Calculated results with some random noise added

approximate HSE06 gives the N-on-O substitution in the first coordination shell of La at a site normally held by Hf in baddeleyite-type HfO2 (remark: the host may rearrange around La_Hf–N_O(+3)) a binding energy of the +3 complex of 1.37 eV. approximate HSE06 gives the P-on-Si substitution in the first coordination shell of interstitial H in 4H-SiC a complex binding energy for total charge +2 of -0.35 eV. approximate HSE06 predicts that a complex of germanium on the silicon site and a missing oxygen atom in α-quartz SiO2 has a binding energy in the neutral charge state of 1.07 eV. approximate HSE06 gives Ta in place of one Hf atom beside Al at a Hf site in Hf0.5Zr0.5O2 in hafnia's polar orthorhombic form, with Hf and Zr in alternate (001) planes (remark: some electrons of Al_Hf–Ta_Hf(-4) may be the host's own; Al_Hf–Ta_Hf(-4) may not be converged; some electrons of Al_Hf–Ta_Hf(-5) may be the host's own; Al_Hf–Ta_Hf(-5) may not be converged) a charge transition level (-4/-5) below the conduction band minimum of 0.23 eV. approximate HSE06 gives a nearest-neighbor pair of a vacant B site and Be at a B site in h-BN (remark: Be_B–v_B(0) can rearrange into a lower defect; Be_B–v_B(0) has rearranged away from the named sites; Be_B–v_B can rearrange into a lower defect; v_B can rearrange into a lower defect) a binding energy evaluated at the valence band's top of 2.36 eV. approximate HSE06 predicts that a nearest-neighbor pair of an O vacancy and a vacancy on the Al site in θ-Al2O3 has a ε(-1/-2) referenced to the valence band edge of 5.27 eV.